Compound; Symmetry; Method; Remark; Highest-frequency Γ mode without LO–TO splitting [cm⁻¹]
CoHfNaS3; P1; ML-r2SCAN; without LO-TO splitting; 362
As5In7Te3; R3m; ML-r2SCAN+rVV10; without LO-TO splitting; 226